These calculated values have been blurred a little, so none is exact.

If you need the transition level below conduction band (+4/+2) for C on O's site in hexagonal La2O3 (P-3m1) (remark: the host may rearrange around C_O(+4); the host may rearrange around C_O(+2)), approximate HSE06 gives 2.45 eV.
This section concerns Be on B's site next to Be on B's site in BN (F-43m) (remark: a level of Be_B–Be_B(0) may be missing), whose transition level below conduction band (0/-1) in approximate HSE06 is 5.86 eV.
Modelling substitutional chlorine on the selenium site next to substitutional indium on the zinc site in zinc-blende ZnSe (F-43m) with approximate HSE06, one finds that the transition level below conduction band (+2/0) is 0.86 eV.
Here the transition level below conduction band (+4/+3) for substitutional aluminum on the silicon site next to substitutional nitrogen on the oxygen site in zircon-type ZrSiO4 (remark: Al_Si–N_O(+4) has rearranged away from the named sites) is given by approximate HSE06 as 4.63 eV.
Approximate HSE06 transition level below conduction band (-3/-4) for substitutional beryllium on the aluminum site next to a vacant aluminum site in wurtzite AlN (P6_3mc) (remark: Be_Al–v_Al(-4) may not be converged; Be_Al–v_Al can rearrange into a lower defect): about 1.94 eV.
Using approximate HSE06, we find that the transition level below conduction band (0/-1) for substitutional oxygen on the nitrogen site next to a vacant nitrogen site in β-Si3N4 is 1.4 eV.
The short answer is that the approximate HSE06 transition level below conduction band (+2/0) for substitutional phosphorus on the silicon site next to substitutional phosphorus on the silicon site in beta-Si3N4 (P6_3/m) is 3.0 eV.
System: substitutional carbon on the gallium site next to a vacant nitrogen site in wurtzite GaN (remark: C_Ga–v_N can rearrange into a lower defect); functional: approximate HSE06; transition level below conduction band (+1/0): 0.1 eV.
If you need the transition level below conduction band (+1/0) for substitutional gallium on the hafnium site next to substitutional scandium on the hafnium site in HfZrO4 (Pc, an ordered alloy) (remark: the host may rearrange around Ga_Hf–Sc_Hf(+1); a lower state of Ga_Hf–Sc_Hf(+1) may be missing; the host may rearrange around Ga_Hf–Sc_Hf(0)), approximate HSE06 gives 4.79 eV.
The transition level below conduction band (0/-1) for substitutional yttrium on the lanthanum site next to a vacant lanthanum site in hexagonal La2O3 (P-3m1) (remark: the host may rearrange around Y_La–v_La(0); the host may rearrange around Y_La–v_La(-1)), according to approximate HSE06, is 4.3 eV.
Q: What is the approximate HSE06 transition level below conduction band (+1/0) for interstitial vanadium (V, which isn't a vacancy) in diamond cubic Si (Fd-3m)? A: about 0.3 eV.
Turning to substitutional titanium on the hafnium site next to a vacant hafnium site in zircon-type HfSiO4, the approximate HSE06 transition level below conduction band (0/-2) amounts to about 5.06 eV.
For a vacancy of Si next to interstitial O in 4H-SiC (P63mc) (remark: v_Si–O_i(0) can rearrange into a lower defect; v_Si–O_i can rearrange into a lower defect), we find the approximate HSE06 transition level below conduction band (0/-1) to be 0.8 eV.
Evaluating the transition level below conduction band (+1/0) for substitutional nitrogen on the oxygen site next to substitutional phosphorus on the silicon site in HfSiO4 (I4_1/amd) with approximate HSE06 gives about 5.4 eV.
